Surrogate-model predictions

formula & case & functional & result \\
\hline
α-Ge & Cl_i-Co_i pair & estimated HSE06 & complex binding energy for total charge +2 0.07 eV \\
alpha-GaN & complex of Li at a Ga site and a vacant Ga site & ML-estimated HSE06 & neutral complex dissociation energy 1.85 eV \\
zinc-blende SiC & nearest-neighbor pair of phosphorus in place of one silicon atom and a copper atom occupying a carbon site & ML-HSE06 & energy released by the reaction Cu_C(-3) + P_Si(+1) → Cu_C–P_Si(-2) 2.29 eV \\
Hf0.5Zr0.5O2 in hafnia's polar orthorhombic form, with Hf and Zr in alternate (001) planes & Te_O substitution beside F at an O site & surrogate HSE06 & binding energy (positive if they attract) (F_O(+1) + Te_O(+6) → F_O–Te_O(+7)) -0.56 eV \\
monoclinic ZrO2 & interstitial F atom directly beside a single O interstitial & ML-estimated HSE06 & complex binding energy for total charge -1 0.32 eV \\
tetragonal rutile SnO2 & P substituting for Sn immediately neighbouring one N atom in place of a host O atom & ML-predicted HSE06 & binding energy when E_F lies at the valence band's top 0.35 eV \\
zinc-blende InP & B_In substitutional defect adjacent to a vacancy left by a missing In atom & ML-HSE06 & reaction energy gain for B_In(0) + v_In(-3) → B_In–v_In(-3) 0.05 eV \\
alpha-Al2O3 & extra, interstitial N atom beside a Mn atom at an interstitial site & ML-predicted HSE06 & binding energy (attraction positive) for Mn_i(0) + N_i(-1) → Mn_i–N_i(-1) 0.7 eV \\